Surrogate-model predictions

With surrogate HSE06, we obtain for a nearest-neighbor pair of an extra, interstitial H atom and an extra, interstitial Co atom in HfZrO4 in Pc (an ordered alloy) (remark: shallow levels aren't counted) a (-1/-2) level measured from the valence band maximum of 4.96 eV.
Calculations on the 1NN complex of a single S atom replacing O with Na substituting for Hf in monoclinic HfO2 in P21/c with ML-predicted HSE06 (remark: shallow levels aren't counted) yield a +5/+3 thermodynamic level (from VBM) of 1.15 eV.
With estimated HSE06, we obtain for the Cd-on-Ga substitution paired with an interstitial Mn atom at nearest-neighbour distance in wurtzite GaN in P63mc (remark: shallow levels aren't counted) a +2/+1 ionization level above the VBM of 1.2 eV.
Calculations on Ni on Al's site next to Se on O's site in theta-Al2O3 with surrogate HSE06 (remark: shallow levels aren't counted) yield a transition level above valence band (+2/+1) of 0.9 eV.
With ML-estimated HSE06, we obtain for the V_O-Cu_i complex in α-quartz SiO2 (remark: shallow levels aren't counted) a +3/+1 charge-state transition energy above the VBM of 1.3 eV.
Calculations on a complex of a Ba_Zr substitution and a H_i interstitial in monoclinic ZrO2 with ML-estimated HSE06 (remark: shallow levels aren't counted) yield a transition level above valence band (-1/-3) of 4.29 eV.